Machine-learning estimates, not calculations

At the surrogate HSE06 level, a single Te atom replacing Si and the Pd-on-Si substitution side by side in silicon shows a binding energy (positive if they attract) (Fermi level at mid-gap) of 1.17 eV.
At the ML-predicted HSE06 level, a single Ta atom replacing Hf next to one Nb atom in place of a host Hf atom in monoclinic HfO2 shows a stabilization energy of the pair in Nb_Hf(+1) + Ta_Hf(+1) → Nb_Hf–Ta_Hf(+2) of -0.15 eV.
According to ML-predicted HSE06, a complex of Ge in place of one W atom and a vacant Se site in 2H-WSe2 has an energy released by the reaction Ge_W(0) + v_Se(0) → Ge_W–v_Se(0) of 0.49 eV.
According to ML-estimated HSE06, the Sc_Be-V_Be complex in wurtzite BeO has a binding energy for all-neutral constituents of 7.72 eV.
According to estimated HSE06, the In_Zr-Hf_i complex in HfZrO4 (Pc) (an ordered alloy) has a binding energy (positive if they attract) (In_Zr(-1) + Hf_i(+1) → In_Zr–Hf_i(0)) of 0.56 eV.
According to ML-predicted HSE06, the S interstitial in the first coordination shell of the Se_S substitutional defect in 2H-MoS2 has a charge-neutral pair binding energy of 0 eV.
At the ML-estimated HSE06 level, the Cl_C substitutional defect next to F substituting for C in 4H-SiC shows a binding energy (positive if they attract) (Cl_C(+2) + F_C(+1) → Cl_C–F_C(+3)) of 0.51 eV.
According to ML-HSE06, interstitial Fe beside P substituting for Si in α-quartz SiO2 has a binding energy evaluated at mid-gap of -0.14 eV.
According to estimated HSE06, Mo on Ga's site next to Zn on Ga's site in β-Ga2O3 has a E_B (neutral) of 2.68 eV.
According to ML-estimated HSE06, Sn substituting for Al with the H interstitial as its nearest neighbour in α-Al2O3 has a pair binding energy (Sn_Al(0) + H_i(-1) → Sn_Al–H_i(-1)) of 1.2 eV.
At the surrogate DFT-HSE06 level, vanadium at an interstitial site complexed with a Sn atom occupying a Ga lattice site in gallium mononitride (GaN) shows a binding energy (isolated defects minus complex) for Sn(Ga)^• + vanadium(i)^× + e⁻ → (Sn(Ga)-vanadium(i))^× of 0.37 eV.
According to estimated HSE06, Zr on Y's site next to interstitial Mn in bixbyite Y2O3 has a neutral binding energy of 0.73 eV.
At the surrogate HSE06 level, the Ga_Zn-Sb_Zn pair in wurtzite ZnO shows a neutral complex dissociation energy of -0.4 eV.
At the estimated HSE06 level, a complex of Re in place of one Si atom and a vacancy on the N site in beta-Si3N4 (P63/m) shows a charge-conserving binding energy for Re_Si(0) + v_N(-1) → Re_Si–v_N(-1) of 2.93 eV.
At the estimated HSE06 level, substitutional sulfur on the phosphorus sublattice beside beryllium replacing an indium atom in cubic InP (F-43m) shows a binding energy for Be_In(-1) + S_P(+1) → Be_In–S_P(0) of 0.43 eV.
According to surrogate HSE06, a nearest-neighbor pair of interstitial N and substitutional Li on the Ga sublattice in zinc-blende GaSb (F-43m) has a binding energy (positive if they attract) (Li_Ga(-2) + N_i(+1) → Li_Ga–N_i(-1)) of 0.92 eV.
According to ML-HSE06, the Cl_O-Lu_Ti pair in anatase TiO2 (I41/amd) has a neutral complex dissociation energy of 2.82 eV.
According to ML-estimated HSE06, Sc at a site normally held by Ga next to the Fe_Ga substitutional defect in In0.5Ga0.5As, with In and Ga in alternate (001) planes (the real alloy is mostly random) has a binding energy with pair and constituents neutral of 0.05 eV.
According to ML-HSE06, Zn on In's site next to interstitial vanadium (V, which isn't a vacancy) in bixbyite In2O3 (Ia-3) has a complex binding energy (Fermi level at the conduction band minimum, positive = bound) of 1.18 eV.
According to ML-estimated HSE06, a complex of substitutional Ca on the Zr sublattice and a Zr interstitial in monoclinic ZrO2 (P21/c) has a charge-conserving binding energy for Ca_Zr(-2) + Zr_i(+3) → Ca_Zr–Zr_i(+1) of 1.8 eV.
According to ML-estimated HSE06, Be occupying one C site and K occupying one C site side by side in cubic diamond (C) has a pair binding energy (Be_C(-1) + K_C(-1) → Be_C–K_C(-2)) of 4.86 eV.
At the ML-estimated HSE06 level, beryllium on the lanthanum site paired with an oxygen interstitial in A-La2O3 shows a binding energy when E_F lies at mid-gap of 0.37 eV.
According to ML-predicted HSE06, Al at a B site next to an extra, interstitial Ni atom in BN (F-43m) has a binding energy associated with Al_B(0) + Ni_i(-1) → Al_B–Ni_i(-1) of 0.73 eV.
At the ML-predicted HSE06 level, the nearest-neighbour pair of W at a site normally held by Ga and an extra Ga atom between lattice sites in zinc-blende GaP shows a fixed-charge binding energy for W_Ga(-1) + Ga_i(+1) + e⁻ → W_Ga–Ga_i(-1) of 1.6 eV.